Estimates for ideal, clean interfaces

| Compound | Functional | Remark | Work of separation [J/m²] |
|---|---|---|---|
| Cmcm Y3Ge4(001) on Fm-3m Rh(100) | estimated r2SCAN+rVV10 | - | 4.02 |
| trigonal Hf2N2S(0001)/cubic Li2Te(110) | estimated r2SCAN+rVV10 | - | 0.67 |
| P6/mmm YSi2(10-11) on P63/m Si3N4(10-10) | estimated r2SCAN+rVV10 | this method failed a lab check: work of separation | 2.17 |
| monoclinic Ni5Ge3(100)/cubic Mg2Sn(110) | estimated r2SCAN+rVV10 | this method failed a lab check: work of separation | 2.18 |
| cubic perovskite RbCaF3(100)/hexagonal BeO(11-20) | estimated r2SCAN+rVV10 | - | 1.15 |
| hexagonal Hf(0001)/NiAs-type RhTe(10-10) | estimated r2SCAN+rVV10 | - | 3.34 |
| body-centered cubic V(110)/tetragonal CuInSe2(110) | estimated r2SCAN+rVV10 | this method failed a lab check: work of separation | 2.74 |
| rhombohedral Ni3Se2(11-20)/hexagonal NdGa2(10-11) | estimated r2SCAN+rVV10 | - | 2.88 |
| rhombohedral RbHoO2(10-11)/trigonal La2O3(0001) | estimated r2SCAN+rVV10 | - | 0.82 |
| monoclinic Ni3Sn4(001)/rhombohedral AgInO2(01-12) | estimated r2SCAN+rVV10 | this method failed a lab check: work of separation | 1.19 |
| cubic MgS(100)/layered perovskite Ca3Ti2O7(100) | estimated r2SCAN+rVV10 | - | 1.63 |
| cubic YbHg(111)/tetragonal CoGa3(111) | estimated r2SCAN+rVV10 | - | 2.21 |